ML-r2SCAN+rVV10 gives Zn3O2Se (space group R3, no. 146) an average electron effective mass of 0.163 mₑ.
ML-DFT-r2SCAN predicts that RbKSn2O3 (space group R-3m, no. 166) has an average electron effective mass of 0.45 mₑ.
ML-r2SCAN+rVV10 predicts that C10F5Cl2SO2 (space group P-1) has an average electron effective mass of 4.8 mₑ.
ML-HSE06 with spin-orbit coupling where it matters, over all directions gives Li8Be4PdO9 (space group Pbam, no. 55) an average electron effective mass of 2.68 mₑ.